A fitted model's guesses (not first-principles results).

ML-r²SCAN predicts that CaMgSi (P-62m) has an atomisation energy per atom of 3.29 eV/atom.
ML-r2SCAN+rVV10 gives Ra2ZrSe4 (radium zirconium selenide) (I4/mmm, tetragonal) an atomisation energy per atom of 4.93 eV/atom.
ML-r²SCAN predicts that CaIrF6 (calcium iridium fluoride) (R-3, rhombohedral) has an atomisation energy per atom of 4.48 eV/atom.
ML-r²SCAN gives Re2RuSi6 (rhenium ruthenium silicide) (Cmcm, orthorhombic) an atomisation energy per atom of 5.96 eV/atom.
ML-r²SCAN predicts that Rb2B12H12 (rubidium dodecahydro-closo-dodecaborate) (Fm-3, cubic) has an atomisation energy per atom of 4.39 eV/atom.
ML-r²SCAN predicts that the Th-Sn compound ThSn2 (P-6m2, hexagonal) has an atomisation energy per atom of 4.71 eV/atom.
ML-r2SCAN+rVV10 gives Ga8Te3S5 (R3m, rhombohedral) an atomisation energy per atom of 3.52 eV/atom.
ML-r²SCAN gives Cr3Be2Si4 (Fdd2) an atomisation energy per atom of 4.23 eV/atom.
ML-r²SCAN gives MnSc3Co2Si2 (manganese scandium cobalt silicide) (Cm, monoclinic) an atomisation energy per atom of 4.81 eV/atom.
ML-r²SCAN predicts that the V-Rh-Ir-Zn compound VRhIrZn (Pmm2, orthorhombic) has an atomisation energy per atom of 5.17 eV/atom.
ML-r2SCAN+rVV10 gives NaMgIn2S3 (sodium magnesium indium sulfide) (P4_2/mnm, tetragonal) an atomisation energy per atom of 3.50 eV/atom.
ML-r2SCAN+rVV10 gives Hg2CdZnSeS3 (P2_1, monoclinic) an atomisation energy per atom of 2.52 eV/atom.
ML-r²SCAN predicts that Sc4AsS3 (Pm-3m, cubic) has an atomisation energy per atom of 5.49 eV/atom.
ML-r²SCAN gives the Ca-In-Y compound CaInY (Ima2, orthorhombic) an atomisation energy per atom of 3.38 eV/atom.
ML-r²SCAN gives Ti2PtAuGe2 (titanium platinum gold germanide) (Pmc2_1, orthorhombic) an atomisation energy per atom of 4.99 eV/atom.
ML-r²SCAN gives Hf3ScAlZn11Ga2 (P4/mmm) an atomisation energy per atom of 3.01 eV/atom.
ML-r²SCAN predicts that Cu2NbO3 (copper niobium oxide) (P-31m, trigonal) has an atomisation energy per atom of 5.44 eV/atom.
ML-r2SCAN+rVV10 predicts that Al2HfTe5 (aluminum hafnium telluride) (P-3m1, trigonal) has an atomisation energy per atom of 3.98 eV/atom.
ML-r²SCAN predicts that HfMnNb35Ge9 (C2/m) has an atomisation energy per atom of 6.13 eV/atom.
ML-r2SCAN+rVV10 predicts that Ir2VO7 (P-1) has an atomisation energy per atom of 5.47 eV/atom.
ML-r²SCAN gives Sc4Mg11Si (P21/m) an atomisation energy per atom of 2.57 eV/atom.
ML-r²SCAN predicts that SrSc2Re2Sb (Cmcm) has an atomisation energy per atom of 5.09 eV/atom.
ML-r2SCAN+rVV10 predicts that Ho2SnI2 (holmium tin iodide) (P-3m1, trigonal) has an atomisation energy per atom of 4.34 eV/atom.
ML-r²SCAN predicts that RbEr(SeO3)Cl2 (P2_1/c, monoclinic) has an atomisation energy per atom of 4.63 eV/atom.